Estimated by a model fitted to DFT

Calculations on one Mn atom in place of a host C atom as a nearest neighbour of a single Sb atom replacing C in 4H-SiC with estimated HSE06 yield a binding energy of the neutral pair of 1.53 eV.

With surrogate HSE06, we obtain for a nearest-neighbor pair of Li on the Al site and substitutional As on the N sublattice in wurtzite AlN (P63mc) a binding energy (positive if they attract) (As_N(0) + Li_Al(-1) → As_N–Li_Al(-1)) of 1.8 eV.